Machine-learning estimates for real and hypothetical materials.

crystal; space group; functional; atomisation energy per atom [eV per atom]
Y4RhPt3; P3m1, no. 156; ML-DFT (r2SCAN); 6.06
DyCuAu; I4mm, no. 107; ML-DFT (r2SCAN); 4.43
Ta10Si4Ni8Ge5; Immm; ML-DFT (r2SCAN); 6.27
CaZr2Ir3; P4/mmm, no. 123; ML-DFT (r2SCAN); 6.58
ordered Mo0.75W0.25Cr2; P3m1, no. 156; ML-DFT (r2SCAN); 4.07
Ba2BeSe2; P4_2/mcm, no. 132; ML-r²SCAN+rVV10; 4.25
K7O2IBr2; I4/mmm, no. 139; ML-r²SCAN+rVV10; 2.95
ZnGeMoO5; P-1, no. 2; ML-DFT (r2SCAN); 4.98
Co4O5; P4_2/nmc, no. 137; ML-DFT (r2SCAN); 4.86
ScSeS3; P2_1/m, no. 11; ML-DFT (r2SCAN); 4.10
Al2SeO6; R32, no. 155; ML-r²SCAN+rVV10; 5.17
Ba6SrVZn2; P2_12_12_1, no. 19; ML-DFT (r2SCAN); 2.11
Na3AgCl4; Pmmm, no. 47; ML-r²SCAN+rVV10; 3.22
Sc6C2Nb3; R-3c, no. 167; ML-DFT (r2SCAN); 5.66
La2MnPt4Al3; P-4m2, no. 115; ML-DFT (r2SCAN); 5.59
Hg2Cd2TeS3; Cmm2; ML-r²SCAN+rVV10; 2.42